Machine-learning estimates, not calculations

ML-r2SCAN+rVV10 gives PtCoO2 (0001)/indium fluoride (11-20) (remark: this method failed a lab check: work of separation) a work of separation (WoS) of 2.46 J m⁻².

ML-r2SCAN+rVV10 predicts that magnesium oxide (110) (rock salt type) with a gallium (010) overlayer (remark: this method failed a lab check: a work of adhesion's change between two substrates) has an interfacial cleavage energy of 1.25 J m⁻².

ML-r2SCAN+rVV10 gives Nb5B6 (010)/strontium bromide (001) (remark: this method failed a lab check: work of separation) a work of separation (WoS) of 0.86 J m⁻².

ML-r2SCAN+rVV10 gives dimolybdenum nitride (001)/cobalt distannide (101) a work of separation (WoS) of 2.28 J m⁻².

ML-r2SCAN+rVV10 predicts that copper (111)/tetragonal molybdenum dioxide (001) has a work of separation (WoS) of 1.65 J m⁻².

ML-r2SCAN+rVV10 gives Na(110) on Mo2B(101) (CuAl2 structure) (remark: this method has passed no lab check, and failed one on pairs that react) an interfacial cleavage energy of 1.46 J m⁻².

ML-r2SCAN+rVV10 gives F-43m CdTe(100) on P42/nmc HgI2(001) a work of separation (WoS) of 0.27 J m⁻².

ML-r2SCAN+rVV10 predicts that C2/c Ta6S(001) on Cmc21 Si2N2O(100) (remark: this method failed a lab check: work of separation) has a work of separation (WoS) of 3.6 J m⁻².